ML estimates:

According to ML-r2SCAN+rVV10, the PtSi (101)/Nb3Sn (100) interface (remark: this method failed a lab check) has a work of separation (WoS) of 3.72 J/m^2.

According to ML-r2SCAN+rVV10, the NiTe2 (0001)/GdScO3 (001) interface (remark: this method failed a lab check) has a work of separation (WoS) of 0.48 J/m^2.

At the ML-r2SCAN+rVV10 level, the Ga (100)/AlInP2 (100) [zincblende (110)] interface (remark: this method failed a lab check) shows a work of separation (WoS) of 1.05 J/m^2.

According to ML-r2SCAN+rVV10, the BeO2H2 (011)/CaMg2Sb2 (10-11) interface (remark: this method failed a lab check) has a work of separation (WoS) of 0.59 J/m^2.

At the ML-r2SCAN+rVV10 level, I4/mmm SnF4(001) on Fm-3m TiN(100) (remark: this method failed a lab check) shows a work of separation (WoS) of 1.70 J/m^2.

According to ML-r2SCAN+rVV10, Pm-3m FeCo(110) on P63/mmc MoSe2(0001), fit 2 (remark: this method failed a lab check) has a work of separation (WoS) of 1.13 J/m^2.

At the ML-r2SCAN+rVV10 level, the BaBiO3 (111)/CaO (100) interface (remark: this method failed a lab check) shows a work of separation (WoS) of 0.81 J/m^2.

At the ML-r2SCAN+rVV10 level, the SrWO4 (001)/cubic C (100) interface, lattice match 2 (remark: this method failed a lab check) shows a work of separation (WoS) of 1.54 J/m^2.

At the ML-r2SCAN+rVV10 level, the AgInSe2 (110)/ZnF2 (110) interface (remark: this method failed a lab check) shows a work of separation (WoS) of 0.63 J/m^2.

According to ML-r2SCAN+rVV10, the ZrTe (11-20)/monoclinic HfZrO4 (001) [ferroelectric hafnia (100)] interface (remark: this method failed a lab check) has a work of separation (WoS) of 1.58 J/m^2.

At the ML-r2SCAN+rVV10 level, P63/mmc LiO(0001) on Pnnm RuSb2(010) (remark: this method failed a lab check) shows a work of separation (WoS) of 0.55 J/m^2.

According to ML-r2SCAN+rVV10, the Na (110)/Cs2HgO2 (001) interface (remark: this method failed a lab check) has a work of separation (WoS) of 0.16 J/m^2.

According to ML-r2SCAN+rVV10, the SrCN2 (01-12)/AlInP2 (001) [zincblende (100)] interface (remark: this method failed a lab check) has a work of separation (WoS) of 0.76 J/m^2.

At the ML-r2SCAN+rVV10 level, P212121 KAs(001) on Cmc21 Bi2GeO5(110) (remark: this method failed a lab check) shows a work of separation (WoS) of 0.79 J/m^2.

According to ML-r2SCAN+rVV10, the Ta2Se3 (10-1)/CoPt (101) interface (remark: this method failed a lab check) has a work of separation (WoS) of 1.27 J/m^2.

At the ML-r2SCAN+rVV10 level, the LiBr (100)/MnTe (0001) interface (remark: this method failed a lab check) shows a work of separation (WoS) of 0.18 J/m^2.